Estimated by a model fitted to DFT

Crystal & Space group & System & Theory & Result \\
\hline
Cu2O & Pn-3m & Be migration by the interstitial mechanism, cuprite, charge +2 & estimated HSE06 & migration barrier 0.69 eV \\
tetragonal SnO & - & substitutional K impurity at the Sn site next to a substitutional Re impurity at the Sn site & surrogate HSE06 & E$_b$ for $\mathrm{K_{Sn}}^{-1}$ + $\mathrm{Re_{Sn}}^{+3}$ ⇌ ($\mathrm{K_{Sn}}$-$\mathrm{Re_{Sn}}$)$^{+2}$ (energy released on pairing) 0.75 eV \\